Approximate values from a learned model for possibly hypothetical materials (not calculations).

melt-quenched amorphous TiHfZrOx (Ti:Hf:Zr = 82:12:6); ML-r²SCAN+rVV10 (remark: a learned potential made the glass); Young modulus: 129 GPa